Estimates for ideal, clean interfaces

ML-estimated r2SCAN+rVV10 gives CaTiO3(001)/Bi2O2Se(103) a work of separation of 0.96 J/m^2.
ML-estimated r2SCAN+rVV10 gives TlBr(110)/Ta2O5(110) a work of separation of 0.67 J/m^2.
ML-estimated r2SCAN+rVV10 gives P21/c NdS2(100) on Fm-3m NaCl(100) a work of separation of 0.71 J/m^2.
ML-estimated r2SCAN+rVV10 predicts that P6/mmm TaB2(0001) on P63/mmc RhTe(10-10) has a work of separation of 3.57 J/m^2.
ML-estimated r2SCAN+rVV10 gives NiB(010)/In2Ge2O7(010) (remark: this method failed a lab check: work of separation) a work of separation of 1.18 J/m^2.
ML-estimated r2SCAN+rVV10 predicts that P4/mmm MnAl(001) on R-3m CsICl2(11-20) (remark: this method failed a lab check: work of separation) has a work of separation of 1.27 J/m^2.
ML-estimated r2SCAN+rVV10 gives Au(100)/TeO3(11-20) (remark: this method failed a lab check: work of separation) a work of separation of 1.57 J/m^2.
ML-estimated r2SCAN+rVV10 gives Hf(0001) on top of Na2O(110) (antifluorite type) (remark: this method failed a lab check: a work of adhesion's change between two substrates) a work of separation of 1.98 J/m^2.
ML-estimated r2SCAN+rVV10 gives ZnP2(001)/TlI(001) a work of separation of 0.57 J/m^2.
ML-estimated r2SCAN+rVV10 gives AlP(110)/ZrSe3(001) a work of separation of 0.37 J/m^2.
ML-estimated r2SCAN+rVV10 predicts that NbIr(110)/Pt2Si(112) has a work of separation of 4.1 J/m^2.
ML-estimated r2SCAN+rVV10 gives K(110) on Ti-ended CaTiO3(010) (orthorhombic perovskite structure) (remark: this method failed a lab check: a work of adhesion's change between two substrates) a work of separation of 0.99 J/m^2.
ML-estimated r2SCAN+rVV10 predicts that Pbca HfO2(001) on Fm-3m BaSe(100) has a work of separation of 0.88 J/m^2.
ML-estimated r2SCAN+rVV10 predicts that Li3N(10-10)/rhombohedral Ga2O3(10-11) has a work of separation of 2.07 J/m^2.
ML-estimated r2SCAN+rVV10 predicts that Ta2AlC(0001)/Ir3Si(001) has a work of separation of 6.99 J/m^2.
ML-estimated r2SCAN+rVV10 predicts that cubic PbTiO3(100)/hexagonal CuAlO2(10-10) has a work of separation of 1.07 J/m^2.
ML-estimated r2SCAN+rVV10 predicts that NdCd(110)/B13C2(0001) has a work of separation of 3.04 J/m^2.
ML-estimated r2SCAN+rVV10 predicts that CuBSe2(101)/Cu2CdGeS4(010) has a work of separation of 0.46 J/m^2.
ML-estimated r2SCAN+rVV10 predicts that P-31m Ta2N(10-10) on Cmcm Ta3N5(001) (remark: this method failed a lab check: work of separation) has a work of separation of 3.85 J/m^2.
ML-estimated r2SCAN+rVV10 gives MgCN2(11-20)/BaMoO4(101) a work of separation of 0.81 J/m^2.
ML-estimated r2SCAN+rVV10 gives Cmcm YGe3(010) on Pnnm PtGe2(110) a work of separation of 2.34 J/m^2.
ML-estimated r2SCAN+rVV10 predicts that Hf3Si2(110)/Zr2Se(110) has a work of separation of 3.78 J/m^2.
ML-estimated r2SCAN+rVV10 gives CoGa3(001)/Ba2ZrO4(001) (remark: this method failed a lab check: work of separation) a work of separation of 1.3 J/m^2.
ML-estimated r2SCAN+rVV10 gives V5Si3(110)/hexagonal CdSe(10-10) (remark: this method failed a lab check: work of separation) a work of separation of 1.89 J/m^2.